These calculated values have been blurred a little, so none is exact.

For the p-type barrier height for Pm-3m YAg(100) on Pbca PdS2(001) (remark: this method failed a lab check: a barrier's change between two metals on one substrate), the approximate r2SCAN+rVV10 with HSE06 band edges value is about 0.67 eV.
Based on approximate r2SCAN with HSE06 band edges, the p-type barrier height for a Be contact on BeTe(110) (remark: this method failed a lab check: a barrier's change between two contacts on one III–V crystal; this method failed a lab check: a barrier's change between two nitrides or other such compounds on Si or Ge) is estimated at 1.27 eV.
With the approximate r2SCAN+rVV10 with HSE06 band edges functional, the p-type barrier height for hexagonal CaTa4O11(11-20) contacted by cubic ScPd3(110) (remark: this method failed a lab check: a barrier's change between two metals on one substrate) works out to 3.65 eV.
Our approximate r2SCAN with HSE06 band edges estimate of the p-type barrier height for WSi2 on Si(001), with segregated In (remark: this method failed its lab check) is about 0.63 eV.
Method: approximate r2SCAN with HSE06 band edges; property: p-type barrier height; structure: a Nb2Se contact on Si(111) (remark: this method failed its lab check); value: about 1.2 eV.
Within the approximate r2SCAN with HSE06 band edges approximation, the p-type barrier height for a ZrC contact on GaN(0001) (remark: this method failed its lab check) takes the value about 2.5 eV.
Approximate r2SCAN with HSE06 band edges predicts the p-type barrier height for an ErPt3 contact on AlN(0001) (remark: this method failed its lab check; 4f levels left out) to be 2.88 eV.
The value we adopt for the approximate r2SCAN+rVV10 with HSE06 band edges p-type barrier height of P63/mmc Zr(10-11) on I41/amd ZrSiO4(100) (remark: this method failed a lab check: a barrier's change between two metals on one substrate) is 5.02 eV.
Result for a ZrNi3 contact on BAs(001) (remark: this method failed its lab check), approximate r2SCAN with HSE06 band edges level, p-type barrier height: about 0.8 eV.
